All values below are estimates from a machine-learned model of what the named method would give, not calculations or measurements. Some random noise has been added.

According to ML-estimated HSE06, the binding energy (separated minus paired, all defects neutral) for the As-on-O substitution adjacent to Mo occupying one Al site in Al2O3 (R-3c) equals about 1.7 eV.
Within the ML-estimated HSE06 approximation, the cumulative binding energy for the GaSe3V complex in germanium (remark: all defects neutral) takes the value 6.66 eV.
The pair dissociation energy (energy needed to split the neutral pair into isolated neutral defects) that ML-estimated HSE06 assigns to substitutional P on the O site as a nearest neighbour of the Fe_Hf substitutional defect in HfZrO4 is 4.4 eV.
ML-estimated HSE06 pair binding energy (neutral charge states, negative if unbound) for bulk 2H-WS2 in which the V_S defect has captured the Zr_i defect: about 2.29 eV.
With ML-estimated HSE06, the defect binding energy (pair and separate parts all uncharged, positive means bound) for silicon with the Pd interstitial sitting right next to substitutional In is 1.2 eV.
Result for interstitial O where V5Si3 meets SiGe(110) (remark: an idealized interface), ML-estimated r2SCAN level, dopant segregation energy (positive if the dopant prefers the semiconductor interior to every interface site): -1.69 eV.
The ML-estimated r2SCAN interfacial dopant segregation energy for substitutional N at the junction of Ta2AlC (MAX phase) and Si(001) (remark: an idealized interface) is about -2.9 eV.
System: the nearest-neighbour pair of a single O interstitial and substitutional Ca in germanium; functional: ML-estimated HSE06; defect-pair binding energy (all species neutral, positive for attraction): 1.6 eV.
Using ML-estimated r2SCAN, we find that the bulk-to-interface transfer energy (dopant energy at the best interface site minus that in the semiconductor) for the Zn-on-Si substitution at the junction of V5Si3 and SiGe(110) (remark: an idealized interface) is -1.76 eV.
The relaxed separation energy per unit area obtained with ML-estimated r2SCAN for Pt(111) on CeO2(111) (fluorite structure) with C impurities at 5.6e14 cm⁻² between them (remark: not checked against measurements) is about 1.3 J/m².
For the Nb_Si substitutional defect and Se on the Ge sublattice side by side in SiGe, ordered as zinc blende (the real alloy is random) (remark: all defects neutral), ML-estimated HSE06 gives the pair binding energy as about 1.70 eV.
